Rough figures, taken from calculations and perturbed at random

Task: estimate the approximate hybrid DFT (HSE06) result for the (As_Ge–S_Ge) defect complex in germanium (Ge).
Answer: pair binding energy (positive means attraction) for E_F = E_v + E_g/2 1.11 eV

Q: What does approximate hybrid DFT (HSE06) give for the (C_O–Zr_Hf) defect complex in monoclinic hafnium oxide (space group P2_1/c)?
A: The pair binding energy (positive means attraction) for neutral defects is -0.01 eV.

Task: estimate the approximate DFT (r2SCAN) result for N migration by the interstitial mechanism in WS2 (space group P63/mmc) (bulk 2H, charge -1).
Answer: ΔE_m for migration in the (0 0 1) plane 3.43 eV

Q: What does approximate hybrid DFT (HSE06) give for the (N_O–H_i) defect complex in cubic yttrium oxide?
A: The (4+/3+) defect level above the top of the valence band is 0.93 eV.

Task: estimate the approximate DFT (r2SCAN) result for Ge migration by the interstitial mechanism in Al2O3 (space group C2/m) (θ-phase, charge 0).
Answer: migration barrier along [0 1 0] 0.59 eV

Task: estimate the approximate hybrid DFT (HSE06) result for C on O's site next to Ge on Ga's site in beta-Ga2O3 (space group C2/m).
Answer: pair binding energy (positive means attraction) for C_O^{1-} + Ge_Ga^{1+} ⇌ (C_O–Ge_Ga)^{0} 1.39 eV

Task: estimate the approximate DFT (r2SCAN) result for gold interstitial migration in bixbyite indium oxide (1+ charge state).
Answer: migration barrier in all three dimensions 1.26 eV

Task: estimate the approximate DFT (r2SCAN) result for Sb migration by the interstitial mechanism in Si3N4 (space group P63/m) (β-phase, charge +1).
Answer: migration barrier along [0 0 1] 0.51 eV

Task: estimate the approximate hybrid DFT (HSE06) result for the (Cl_S–Re_Mo) defect complex in molybdenite (molybdenum disulfide) (space group P6_3/mmc) (remark: the donor level of Re_Mo is probably too deep).
Answer: pair binding energy (positive means attraction) for Cl_S^{0} + Re_Mo^{0} ⇌ (Cl_S–Re_Mo)^{0} 0.23 eV

Q: What does approximate DFT (r2SCAN) give for the fluorine–vacancy pair moving on the oxygen sublattice in wurtzite beryllium oxide (3+ charge state) (remark: The guest and the vacancy have formal charges of one sign, so they may repel, and be kept together only by the definition)?
A: The ΔE_m for migration in the (0 0 1) plane is 2.5 eV.

Q: What does approximate hybrid DFT (HSE06) give for Cl migration by the interstitial mechanism in LaAlO3 (space group R-3c) (rhombohedral, charge +1)?
A: The migration barrier in all three dimensions is 2.49 eV.

Q: What does approximate hybrid DFT (HSE06) give for the (O_N–Si_B) defect complex in boron nitride (BN) (space group F-43m)?
A: The pair binding energy (positive means attraction) for n-type limit, E_F = E_c is 1.66 eV.

Q: What does approximate hybrid DFT (HSE06) give for a vacancy of O next to a vacancy of Si in ZrSiO4 (space group I41/amd) (remark: the host may rearrange around v_O–v_Si(+1); v_O–v_Si can rearrange into a lower defect)?
A: The (1+/2−) defect level above the top of the valence band is 2.39 eV.

Q: What does approximate hybrid DFT (HSE06) give for C on N's site next to Zr on Al's site in wurtzite AlN (space group P63mc) (remark: at or just beyond a band edge in HSE06)?
A: The (1−/2−) defect level above the top of the valence band is 6.22 eV.

Task: estimate the approximate hybrid DFT (HSE06) result for the (S_Si–Cl_i) defect complex in silicon (Si).
Answer: pair binding energy (positive means attraction) for E_F = E_v + E_g/2 1.97 eV

Q: What does approximate hybrid DFT (HSE06) give for C on Si's site next to N on C's site in 4H-SiC (space group P63mc)?
A: The acceptor ionization energy (0/1−) is 2.38 eV.